# A fitted model's guesses for materials that may not exist

Within ML-r2SCAN, Co2 La3 Sn3 in C2/m is found to have a bulk modulus of 62 GPa.
Ge4 Ti5 in Cmce was studied in ML-r2SCAN, where its shear modulus equals 81 GPa.
Within ML-r2SCAN with HSE06 band edges, substitutional holmium on the yttrium site (HoY) in O4 Ta1 Y1 in I41/a (growth conditions most conducive to defect formation) (remark: further charges may be stable) is found to have a formation energy with Fermi level in mid gap of 0.0 eV.
Within ML-HSE06 with spin–orbit coupling, the CdSe0.5625S0.4375/germanium heterojunction on a (001) GaAs substrate (remark: this method failed a lab check) is found to have an electron barrier from the first layer into the second of 0.5 eV.
the sodium antimonate/potassium tantalate heterojunction on a (001) CaZr0.5Ge0.5O3 substrate was studied in an ML model of a dielectric-dependent hybrid with spin–orbit coupling (remark: this method failed a lab check), where its electron barrier from the first layer into the second equals 0.9 eV.
an O3 Sc2(021) slab in Cmcm was studied in ML-r2SCAN+U+rVV10, where its surface energy equals 1.4 J/m².
C13H11Cl3O5 in Cm was studied in ML-r2SCAN+rVV10, where its hole mass equals 9 m_e.
a P2 Se1 Zr3(0001) slab in P63/mmc was studied in ML-RPBE, where its adsorption energy of H by RPBE equals -1.0 eV.
Within ML-RPBE, a Hf1 Ir1 Sc2(021) slab in Cmcm is found to have an adsorption energy of N by RPBE of -2.7 eV.
Within ML-r2SCAN, Ir1 Ni1 Rh2 in R-3m is found to have a bulk modulus of 281 GPa.
Ga1 Sb2 Zr6 in P4mm was studied in ML-PBEsol with spin–orbit coupling, where its resistivity at 300 K equals 40 μΩ cm.
Within ML-r2SCAN, As1 Bi1 O3 in P21/m is found to have an electronic permittivity of 5.2.
Ag3Co on amorphous HfO2 with 2 O/nm² between them was studied in ML-r2SCAN (remark: a learned potential made the glass), where its unrelaxed work of separation equals 1.8 J/m².
Ba2AlWO6 in I4/mmm was studied in ML-r2SCAN+U, where its bulk modulus equals 173 GPa.
Within ML-r2SCAN+rVV10, the hafnium(10-10)–ML bismuth telluride interface is found to have a unrelaxed work of separation of 3.9 J/m².
Within ML-HSE06 on a learned potential's paths, V(Li) migration in Ge1 Li1 S3 Sc1 in Cmcm (ion charge: 1, path: the easiest) is found to have a migration barrier of 0.6 eV.
Within ML-HSE06 with spin–orbit coupling, the Ge0.71875Si0.28125/Ge0.125Si0.875 heterojunction on a (001) Si0.71875Ge0.28125 substrate (remark: this method failed a lab check) is found to have an electron barrier from the first layer into the second of -0.3 eV.
Within ML-r2SCAN, B1 O1 Y3 in Pnnm is found to have an estimated band gap of 0.0 eV.
Within ML-r2SCAN+rVV10 with HSE06 band edges, the hexagonal zinc oxide (0001)B/rhombohedral MgAl2Se4(0001) heterojunction is found to have a valence offset (film less substrate) of -0.3 eV.
Within ML-r2SCAN, Al1 Nd4 S9 Sb1 in Aea2 is found to have a mean electron mass of 2.7 electron masses.
Within ML-r2SCAN+rVV10, a La4 S1 Si1 Te2(101) slab in P2/m is found to have a work function of 3.0 eV.
Within ML-r2SCAN, Ir7 P6 Sc4 in Im-3m is found to have an energy of formation of -1.1 eV per atom.
Within ML-HSE06, KLiCe2Te4S12 in P21 is found to have an estimated band gap of 1.8 eV.
Within ML-r2SCAN+D4, a Bi1 I1 O3 S1(100) slab in P21/c is found to have an ionization potential of 6.8 eV.